Estimates for ideal, clean interfaces

rhombohedral RbLaS₂(101̄1) on a cubic SnTe(111) substrate | ML-estimated r2SCAN+rVV10 | work of separation: 0.6 J/m²
Pa-3 PdAs2(110) on P63/mmc Cd(0001) | ML-estimated r2SCAN+rVV10 | work of separation: 1.1 J/m²
rhombohedral LiPb(112̄0) on a rhombohedral Th₃N₄(0001) substrate | ML-estimated r2SCAN+rVV10 (remark: this method failed a lab check: work of separation) | work of separation: 1 J/m²
B₂₇-TiB(101) on a cubic BaSnO₃(100) substrate | ML-estimated r2SCAN+rVV10 (remark: this method failed a lab check: work of separation) | work of separation: 3.6 J/m²